Estimated by a model fitted to DFT

With ML-predicted r2SCAN+rVV10, we obtain for FeNi3(100) [Pm-3m] grown on Cs2PtCl6(100) [Fm-3m] (remark: this method failed a lab check: work of separation) an ideal work of separation (W_sep) of 0.43 J m⁻². Calculations on I41/amd TiO2(101) on Pca21 HfO2(210) with ML-predicted r2SCAN+rVV10 yield an ideal work of separation (W_sep) of 1.52 J m⁻².